* glassy 68.4Y2O3-24.6HfO2-7Al2O3 (mol%): ML-DFT (r2SCAN) (remark: a learned potential made the glass) εs 18.2
* Zr4CuGe (I422), (101) surface: ML-DFT (r2SCAN) surface energy γ 1.81 J/m2
* Sr2PtF8 (C2/m), (010) surface: ML-DFT (r2SCAN) surface energy γ 0.40 J/m2
* Ni2SiSe4 (I-4): ML-r²SCAN+rVV10 effective mass (holes) 1.70 m_e
* F-43m GaAs(110) on Fm-3m HgPo(100): ML-r²SCAN+rVV10 (remark: this method failed a lab check) interface separation energy 0.62 J/m2
* As2Se2S (C2/m), point defect Br_S: ML-r²SCAN+rVV10 with HSE06 band edges (remark: further charges may be stable) (0/−) acceptor level above the valence band 0.98 eV
* Ag4YCa3Ba3Sb3 (Pmmm): ML-DFT (r2SCAN) plasma energy ħω_p 2.24 eV
* ZrMg3Ca6Na2S12 (Cm): ML-DFT (r2SCAN) high-frequency dielectric constant ε∞ (r2SCAN) 4.89
* HfGe2N4 (P-3m1): ML-hybrid DFT (HSE06) high-frequency dielectric constant 5.71
* defect pyrochlore NaSbO3: ML-DFT (r2SCAN) (remark: without LO-TO splitting) top zone-centre optical mode 822 1/cm
* monolayer GeS on Fe(110): ML-r²SCAN+rVV10 unrelaxed work of adhesion 3.27 J/m2
* glassy Si30Sb13As6Te51: ML-r²SCAN+D3 (remark: a learned potential made the glass) predicted bandgap energy with band tails omitted 1.25 eV